ML-HSE06 + spin-orbit coupling gives Sn/GaAs0.5Sb0.5 grown on InAs0.625P0.375(110) (remark: this method failed a lab check) an electron barrier from the first layer into the second of -0.33 eV.
ML-HSE06 + spin-orbit coupling predicts that GaAs0.9375Sb0.0625/Al0.5Ga0.5As0.9375P0.0625 on GaAs(110) (remark: this method failed a lab check) has an electron barrier from the first layer into the second of 0.37 eV.